Estimates from a network trained on simulations for known or invented materials (not first-principles results).

With ML-r2SCAN meta-GGA, we obtain for a Zr$_{2}$Au(210) slab (Pnma) a work function of 4.00 eV. With ML-r²SCAN with HSE06's shift, we obtain for amorphous Bi$_{24.3}$Te$_{13.1}$O$_{62.6}$ (remark: a learned potential made the glass; this method failed a lab check) a predicted Tauc gap of 3.37 eV. With ML-r2SCAN meta-GGA, we obtain for Mn3Cu5GeSe7N2 (P-6m2) a shear modulus of 23.8 GPa. Calculations on a La(111) slab (Fm$\bar{3}$m) with ML-RPBE yield an adsorption energy of OH by RPBE of -1.96 eV. Calculations on amorphous Ge57Te27Se16 with ML-r2SCAN meta-GGA (remark: a learned potential made the glass) yield a static dielectric constant of 26.7. Calculations on amorphous SiNO (atomic ratio Si:N:O = 69:24:7, density 2.383 g/cm³) with ML-r²SCAN+rVV10 (remark: a learned potential made the glass) yield a Young's modulus of 129 GPa. Calculations on non-crystalline SiMgOxNy (Si:Mg = 62:38, O:N = 35:65) with ML-r²SCAN with HSE06's shift (remark: a learned potential made the glass; this method failed a lab check) yield a predicted Tauc gap of 4.68 eV. Calculations on N in Al at 850 K with ML-r2SCAN meta-GGA yield a free energy of segregation to grain boundaries of -0.32 eV. With ML-HSE06 hybrid DFT, we obtain for Fe$_{\mathrm{In}}$ in In$_{2}$GeSe (I$\bar{4}$2d) (remark: further charges may be stable) a transition level above valence band (0/-1) of 0.40 eV. Calculations on Mg$_{5}$Sc$_{21}$Cd$_{7}$Co$_{14}$Au (Cmm2) with ML-r2SCAN meta-GGA yield a bulk modulus of 77 GPa. Calculations on Mg$_{2}$GaCr$_{3}$O$_{8}$ (R$\bar{3}$m) with ML-r2SCAN meta-GGA yield a bulk modulus of 191 GPa. With ML-r²SCAN and r²SCAN+rVV10, we obtain for MnP$_{2}$O$_{4}$ (P2$_{1}$/c) a static permittivity of 6.47. With ML-r²SCAN+rVV10, we obtain for amorphous Sc$_{22.4}$Ta$_{12.6}$O$_{65}$ (remark: a learned potential made the glass) a Young's modulus of 124 GPa. With ML-HSE06 on a learned potential's paths, we obtain for vacancy-mediated Sc self-diffusion in Sc$_{6}$TeO$_{12}$ (R$\bar{3}$) (ion charge: 3, path: the easiest) a migration barrier of 2.40 eV. Calculations on KZnFe$_{4}$CoO$_{9}$ (I$\bar{4}$) with ML-r²SCAN+U yield a bulk modulus of 67 GPa. With ML-DFT (PBEsol), we obtain for LiPO2F2 (C2/c) an energy of formation of -2.52 eV per atom.